Approximate values from a learned model for real and hypothetical materials (not calculations):

Formula & Symmetry & Case & Theory & Result \\
\hline
orthorhombic Hf$_{3}$B$_{4}$ (0 1 7) & Immm & - & ML-r²SCAN & surface energy per unit area 2.99 J m-2 \\
CeV4O12 & P4/nbm & (111) surface, from the bulk band edges & ML-HSE & ionization potential (IP) 9.32 eV \\